Surrogate-model predictions

formula  theory  remark  work of separation W_sep [J/m^2]
P-31m CaSb2O6(10-11) on P-3m1 ZrS2(0001)  ML-r2SCAN+rVV10  -  0.28
cubic Fe3O4(100)/tetragonal Pb2ZrTiO6(110) [perovskite (100)] stack  ML-r2SCAN+rVV10  this method failed a lab check: work of separation  2.15
hexagonal ZnS(0001)A/cubic CeO2(111) stack  ML-r2SCAN+rVV10  -  0.76
cubic TbHg(110)/trigonal ZrSe2(0001) stack  ML-r2SCAN+rVV10  this method failed a lab check: work of separation  1.39
cubic Fe4N(111)/ilmenite-type CaSnO3(0001) stack  ML-r2SCAN+rVV10  this method failed a lab check: work of separation  1.28
I-42d CuBS2(101) on Ia-3 Lu2O3(110)  ML-r2SCAN+rVV10  -  1.32
rhombohedral RbNdS2(0001)/cubic BeSe(110) stack  ML-r2SCAN+rVV10  -  0.21
monoclinic HfZrO4(001) [ferroelectric hafnia (100)]/SiO2(001) [P4_12_12] stack  ML-r2SCAN+rVV10  -  3.18
face-centered cubic Pd(100)/cubic GaAs(111)A stack  ML-r2SCAN+rVV10  this method failed a lab check: work of separation  2.52
P63/mmc Mg(10-10) on Fm-3m Ir(100)  ML-r2SCAN+rVV10  -  4.51
cubic CoSi2(111)/cubic GaP(111)B stack  ML-r2SCAN+rVV10  this method failed a lab check: work of separation  1.84
cubic YZn(110)/anti-Ruddlesden-Popper Na4OI2(001) stack  ML-r2SCAN+rVV10  this method failed a lab check: work of separation  0.34
Immm Sr2PdO3(001) on Pnma LaBO3(100)  ML-r2SCAN+rVV10  -  0.93
orthorhombic Cu2GeTe3(010)/tetragonal Ti5Te4(100) stack  ML-r2SCAN+rVV10  -  0.44
orthorhombic Sr2Nb2O7(010)/monoclinic Cu2GeSe3(010) stack  ML-r2SCAN+rVV10  -  0.76
rock-salt NbN(100)/CrB-type TaB(010) stack  ML-r2SCAN+rVV10  -  3.63
hexagonal Ta2AlC(0001)/rhombohedral LaAlO3(11-20) stack  ML-r2SCAN+rVV10  this method failed a lab check: work of separation  2.07
orthorhombic Y4C5(100)/tetragonal CoPt(101) stack  ML-r2SCAN+rVV10  -  2.2
orthorhombic RuSb2(110)/cubic BP(110) stack  ML-r2SCAN+rVV10  -  1.88
I4/mcm CsN3(100) on Pmc21 AlGaN2(110) [wurtzite (10-10)]  ML-r2SCAN+rVV10  -  0.89
cubic HfRu(110)/cubic C(110) stack  ML-r2SCAN+rVV10  this method failed a lab check: work of separation  4.9
cubic LaNi2(111)/cubic FeNi3(111) stack  ML-r2SCAN+rVV10  -  3.24
Pb(111) bonded to W-terminated W2B(001) (CuAl2 structure)  ML-r2SCAN+rVV10  this method has passed no lab check, and failed one on pairs that react  2.57
Ba(110) bonded to B-terminated MoB2(0001) (rhombohedral MoB2 structure)  ML-r2SCAN+rVV10  this method has passed no lab check, and failed one on pairs that react  2.85